Task: estimate the ML-DFT (r2SCAN) result for AuNb8Pd8Ta6 (space group Cmmm, orthorhombic).
Answer: formation energy per atom -0.26 eV/atom